# Machine-learning estimates for materials that may not exist (not calculations)

- 2L-TiI4O12: ML-r2SCAN+rVV10 (remark: this method failed a lab check) work of separation 0.668 J/m²
- 2L-SnPO3F: ML-r2SCAN+rVV10 (remark: this method failed a lab check) work of separation 0.312 J/m²